Surrogate-model predictions

## cubic diamond (carbon), fluorine interstitial adjacent to vanadium on a lattice site
ML-predicted HSE06 results
binding energy for vanadium_C× + F_i′ ⇌ (vanadium_C-F_i)′ (positive = bound): 1.06 eV

## zinc-blende BAs, As on B's site next to Ge on B's site
ML-HSE06 results
binding energy (positive if they attract) (As_B(+2) + Ge_B(+1) → As_B–Ge_B(+3)): -0.95 eV